Estimated by a model fitted to DFT

1. I41/amd WB (001)/Pm-3m LiTl (110): ML-predicted r2SCAN+rVV10 work of separation 1.99 J m⁻²
2. Fd-3m Ti2C (100)/F-43m SiC (100): ML-predicted r2SCAN+rVV10 (remark: this method failed a lab check: work of separation) work of separation 4.85 J m⁻²
3. Pm-3m HfRu(110) on F-43m GaP(110): ML-predicted r2SCAN+rVV10 (remark: this method failed a lab check: work of separation) work of separation 2.77 J m⁻²
4. Pm-3n Nb3Pt (111)/Cmcm BaPdS2 (110): ML-predicted r2SCAN+rVV10 (remark: this method failed a lab check: work of separation) work of separation 2.56 J m⁻²
5. Ti-terminated Ti2SnC (0001) with a Pd (111) overlayer: ML-predicted r2SCAN+rVV10 (remark: this method has passed no lab check, and failed one on pairs that react) work of separation 5.48 J m⁻²
6. R-3m PtTe(0001) on Pnma PdSi(101): ML-predicted r2SCAN+rVV10 work of separation 1.16 J m⁻²
7. C2/m Lu2Si2O7 (010)/Pn-3m Ag2O (110): ML-predicted r2SCAN+rVV10 work of separation 1.85 J m⁻²
8. Fddd RuGa2(001) on Fd-3m Co3O4(100): ML-predicted r2SCAN+rVV10 work of separation 2.77 J m⁻²
9. Fm-3m ZrC (100)/I41/amd Sn (101): ML-predicted r2SCAN+rVV10 work of separation 1.49 J m⁻²
10. P42/mnm RuO2 (101)/Pm-3m Cu3Au (111): ML-predicted r2SCAN+rVV10 work of separation 1.83 J m⁻²
11. Fm-3m ThO2 (111)/R3m InSe (0001): ML-predicted r2SCAN+rVV10 work of separation 0.5 J m⁻²
12. Cmce Ga (100)/Fm-3m Mg2Ge (111): ML-predicted r2SCAN+rVV10 (remark: this method failed a lab check: work of separation) work of separation 1.12 J m⁻²
13. P-421c Pd4Se(100) on Pnma LaScO3(100): ML-predicted r2SCAN+rVV10 (remark: this method failed a lab check: work of separation) work of separation 1.37 J m⁻²
14. Fm-3m RbF (100)/Fm-3m Na2Se (111): ML-predicted r2SCAN+rVV10 work of separation 0.42 J m⁻²
15. P4/mmm TiAlN2 (001) [rock salt (100)]/Pnma BaH2 (001): ML-predicted r2SCAN+rVV10 (remark: this method failed a lab check: work of separation) work of separation 0.99 J m⁻²
16. P63mc AlN (11-20)/R-3c IrF3 (01-12): ML-predicted r2SCAN+rVV10 work of separation 2.44 J m⁻²